About these data: all values are estimated by a machine-learned model of the named method and are neither calculated nor measured. Some random noise has been added.

As for Sr-ended orthorhombic perovskite-type SrHfO3(010) coated with Ir(111), with F at a coverage of 0.20 ML at the boundary (remark: not checked against measurements), the work of separation (relaxed separated slabs minus the joined interface, per unit area, with the impurity on its preferred side) with ML-r2SCAN comes out at about 0.6 J/m².
System: rock salt-type ZrN(001) coated with Cu(001), with C at 9.5 atoms per nm² at the boundary (remark: not checked against measurements); functional: ML-r2SCAN; interfacial work of separation: 1.2 J/m².
The ML-r2SCAN interfacial work of separation (both surfaces relaxed, impurity retained by the one that binds it more strongly) for the Nb(110)/BaO-ended BaTiO3(001) (cubic perovskite structure) stack with 9.5e14 N atoms per square centimetre between the layers (remark: not checked against measurements) is 0.9 J/m2.
Note on the RuAl(110)/Sr-ended SrHfO3(101) (orthorhombic perovskite structure) interface after the addition of 1/3 ML of B (remark: this method failed a lab check: a work of adhesion's change between two substrates): relaxed separation work with ML-r2SCAN+rVV10 is 1.93 J/m2.
The ML-r2SCAN value of the relaxed work of separation for an overlayer of Pd(001) on TiO2(110) (rutile structure) with C impurities at 1.0e15 cm⁻² at the buried interface (remark: not checked against measurements) is about 0.6 J/m2.
Question: For Ag(001) bonded to Ti-ended Mn5Si3-type Ti5Si3(0001) with N at a dose of 8.4e14 cm^-2 in between (remark: not checked against measurements), what is the film-substrate work of separation (including relaxation, with the impurity remaining on the surface where it is more stable) in ML-r2SCAN? Answer: 0.64 J/m².
